Crystal & Symmetry & System & Theory & Remark & (0/-1) acceptor level above the valence band [eV] \\
\hline
BeAg2GeS4 & I-4 & Al(Ge) center & ML-r²SCAN with HSE06 band edges & further charges may be stable & 0.20 \\
AlIn3As4 & P-43m & N(As) center & ML-r²SCAN+rVV10 with HSE06 band edges & further charges may be stable & 1.22 \\
HgCuLiSiTe4 & I-4 & Li(Hg) center & ML-r²SCAN+rVV10 with HSE06 band edges & further charges may be stable & 0.04 \\
orthorhombic CaGe2O5 & - & Gd(Ca) center & ML-r²SCAN with HSE06 band edges & further charges may be stable; 4f levels left out & 4.97 \\
Nb4Cd5O15 & P-3m1 & N(O) center & ML-r²SCAN with HSE06 band edges & further charges may be stable & 1.32 \\
Cu2MgSiTeSe3 & Cm & P on Te's site & ML-DD-RSH-CAM & further charges may be stable & 0.55 \\
InSiTe3 & P-31m & N(Te) center & ML-r²SCAN+rVV10 with HSE06 band edges & further charges may be stable & 0.07 \\
AlInS3 & Cmc21 & S(In) center & ML-DD-RSH-CAM & further charges may be stable & 1.63 \\